Surrogate-model predictions

hexagonal Sr(10-11)/hexagonal GaN(10-10) | surrogate r²SCAN+rVV10 (remark: this method failed a lab check: work of separation) | work of separation per unit area: 1.84 J/m^2
C15 MgCu2(100)/trigonal Co2AlSi2(0001) | surrogate r²SCAN+rVV10 | work of separation per unit area: 2.7 J/m^2
cubic ZrRu(111)/α-Ga(111) | surrogate r²SCAN+rVV10 | work of separation per unit area: 4.16 J/m^2
Nb(110)/TaSi2(0001) | surrogate r²SCAN+rVV10 (remark: this method has passed no lab check, and failed one on pairs that react) | interface separation energy: 4.83 J/m^2
rock-salt LiI(110)/CaFe2O4-type SrIn2O4(100) | surrogate r²SCAN+rVV10 | work of separation per unit area: 1.21 J/m^2
Fm-3m CaSe(100) on R-3m TlBiS2(10-14) | surrogate r²SCAN+rVV10 | work of separation per unit area: 0.96 J/m^2
Pnma GeSe(100) on I-42d CuInTe2(001) | surrogate r²SCAN+rVV10 | work of separation per unit area: 0.27 J/m^2
Fm-3m Cu(100) on P63mc AlN(10-10) | surrogate r²SCAN+rVV10 (remark: this method failed a lab check: work of separation) | work of separation per unit area: 2.17 J/m^2
β-Ta2N(11-2-1)/orthorhombic InSbS3(001) | surrogate r²SCAN+rVV10 (remark: this method failed a lab check: work of separation) | work of separation per unit area: 2.49 J/m^2
hexagonal Tb(0001)/cubic GaN(111)A | surrogate r²SCAN+rVV10 (remark: this method failed a lab check: work of separation) | work of separation per unit area: 3.95 J/m^2
CsCl-type NdZn(110)/bcc Li(100) | surrogate r²SCAN+rVV10 | work of separation per unit area: 1.35 J/m^2
Fm-3m Rh(111) on I4/m Nb5Te4(110) | surrogate r²SCAN+rVV10 | work of separation per unit area: 2.48 J/m^2
orthorhombic Ag2BaSnSe4(001)/pyrochlore Ca2Ta2O7(100) | surrogate r²SCAN+rVV10 | work of separation per unit area: 1.01 J/m^2
cubic PbTiO3(110)/cubic RuS2(100) | surrogate r²SCAN+rVV10 | work of separation per unit area: 0.97 J/m^2
cubic YIr2(111)/cubic TaN(100) | surrogate r²SCAN+rVV10 | work of separation per unit area: 2.63 J/m^2
trigonal Ti3O(0001)/hexagonal WSe2(0001) | surrogate r²SCAN+rVV10 (remark: this method failed a lab check: work of separation) | work of separation per unit area: 1.53 J/m^2
cubic LuS(100)/tetragonal Bi2O2Se(101) | surrogate r²SCAN+rVV10 (remark: this method failed a lab check: work of separation) | work of separation per unit area: 1.62 J/m^2
P42/mnm RuO2(110) on F-43m YNiSb(110) | surrogate r²SCAN+rVV10 (remark: this method failed a lab check: work of separation) | work of separation per unit area: 2.83 J/m^2
antifluorite Rh2P(111)/orthorhombic MgGeN2(100) | surrogate r²SCAN+rVV10 (remark: this method failed a lab check: work of separation) | work of separation per unit area: 1.96 J/m^2
hexagonal Ti2GaC(10-10)/trigonal SnS2(0001) | surrogate r²SCAN+rVV10 (remark: this method failed a lab check: work of separation) | work of separation per unit area: 1.38 J/m^2
cubic MgPd(110)/monoclinic TaSe3(10-1) | surrogate r²SCAN+rVV10 | work of separation per unit area: 0.8 J/m^2
P4/mbm Mo3B2(100) on Pm-3m CsBr(100) | surrogate r²SCAN+rVV10 (remark: this method failed a lab check: work of separation) | work of separation per unit area: 0.93 J/m^2
cubic SrHg(110)/AlB2-type YSi2(10-11) | surrogate r²SCAN+rVV10 | work of separation per unit area: 1.41 J/m^2
marcasite-type CuSe2(010)/hexagonal CdSe(10-10) | surrogate r²SCAN+rVV10 (remark: this method failed a lab check: work of separation) | work of separation per unit area: 0.29 J/m^2
fcc Pt(111)/cubic BAs(110) | surrogate r²SCAN+rVV10 (remark: this method failed a lab check: work of separation) | work of separation per unit area: 2.96 J/m^2
cubic Co2MnSi(110)/rock-salt NaI(110) | surrogate r²SCAN+rVV10 (remark: this method failed a lab check: work of separation) | work of separation per unit area: 0.57 J/m^2
Pnma ZrGe(001) on Pnnm Zr2Se(100) | surrogate r²SCAN+rVV10 | work of separation per unit area: 1.72 J/m^2
Im-3m W(110) on P63/mmc Ta2GaC(0001) | surrogate r²SCAN+rVV10 | work of separation per unit area: 5.86 J/m^2
tetragonal Pd4S(110)/hexagonal AuSn(10-10) | surrogate r²SCAN+rVV10 | work of separation per unit area: 2.68 J/m^2
tetragonal TiAl3(001)/tetragonal CaMoO4(001) | surrogate r²SCAN+rVV10 (remark: this method failed a lab check: work of separation) | work of separation per unit area: 1.67 J/m^2
hexagonal Co(0001)/α-BiTaO4(010) | surrogate r²SCAN+rVV10 (remark: this method failed a lab check: work of separation) | work of separation per unit area: 0.55 J/m^2
cubic SrTl(110)/hexagonal NbAu2(11-20) | surrogate r²SCAN+rVV10 | work of separation per unit area: 2.36 J/m^2